Approximate values from a learned model for known or invented materials (not first-principles results)

ML-HSE06 on a learned potential's paths predicts that migration of the bismuth vacancy in BiCuO2 in R-3m, No. 166 (ion charge: 1, path: the easiest) has a migration energy ΔE_m of 1.5 eV.